Task: estimate the ML-DFT-r2SCAN result for Rh<sub>3</sub>Tc/a-ZrO<sub>2</sub> (remark: a learned potential made the glass; this method failed a lab check).
Answer: EWF 4.59 eV

Task: estimate the ML-DFT-r2SCAN result for LuAl/a-ZrO<sub>2</sub> (remark: a learned potential made the glass; this method failed a lab check).
Answer: EWF 3.62 eV

Task: estimate the ML-DFT-r2SCAN result for RuSr/a-ZrO<sub>2</sub> (remark: a learned potential made the glass; this method failed a lab check).
Answer: EWF 3.56 eV

Task: estimate the ML-DFT-r2SCAN result for TaW/a-Al<sub>2</sub>O<sub>3</sub> (remark: a learned potential made the glass; this method failed a lab check).
Answer: EWF 3.93 eV

Task: estimate the ML-DFT-r2SCAN result for largely disordered AlHf/a-SiO<sub>2</sub> (remark: a learned potential made the glass; this method failed a lab check).
Answer: EWF 3.76 eV

Task: estimate the ML-DFT-r2SCAN result for Fe3Hf on amorphous Al2O3 (remark: a learned potential made the glass; this method failed a lab check).
Answer: EWF 3.92 eV

Task: estimate the ML-DFT-r2SCAN result for W<sub>3</sub>Sc/a-ZrO<sub>2</sub> (remark: a learned potential made the glass; this method failed a lab check).
Answer: EWF 3.69 eV

Task: estimate the ML-DFT-r2SCAN result for crystalline Al<sub>3</sub>Mo/a-Al<sub>2</sub>O<sub>3</sub> (remark: a learned potential made the glass; this method failed a lab check).
Answer: EWF 3.78 eV

Q: What does ML-DFT-r2SCAN give for Mg<sub>3</sub>Cd/a-ZrO<sub>2</sub> (remark: a learned potential made the glass; this method failed a lab check)?
A: The EWF is 3.50 eV.

Q: What does ML-DFT-r2SCAN give for Ba<sub>3</sub>Pt/a-SiO<sub>2</sub> (remark: a learned potential made the glass; this method failed a lab check)?
A: The EWF is 2.79 eV.

Q: What does ML-DFT-r2SCAN give for Si<sub>3</sub>Ir/a-ZrO<sub>2</sub>, interfacial oxygen 7 nm⁻² (remark: a learned potential made the glass; this method failed a lab check)?
A: The EWF is 3.85 eV.

Q: What does ML-DFT-r2SCAN give for Be<sub>3</sub>Co/a-Al<sub>2</sub>O<sub>3</sub>, interfacial oxygen 2 nm⁻² (remark: a learned potential made the glass; this method failed a lab check)?
A: The EWF is 3.77 eV.

Q: What does ML-DFT-r2SCAN give for Pt<sub>3</sub>Tc/a-HfO<sub>2</sub>, interfacial oxygen 4.5 nm⁻² (remark: a learned potential made the glass; this method failed a lab check)?
A: The EWF is 5.54 eV.

Task: estimate the ML-DFT-r2SCAN result for PdFe/a-Al<sub>2</sub>O<sub>3</sub> (remark: a learned potential made the glass; this method failed a lab check).
Answer: EWF 4.75 eV

Q: What does ML-DFT-r2SCAN give for La<sub>3</sub>Cr/a-ZrO<sub>2</sub> (remark: a learned potential made the glass; this method failed a lab check)?
A: The EWF is 3.59 eV.

Q: What does ML-DFT-r2SCAN give for crystalline Hf3MoC4 on amorphous HfSiO4 (remark: a learned potential made the glass; this method failed a lab check)?
A: The EWF is 4.37 eV.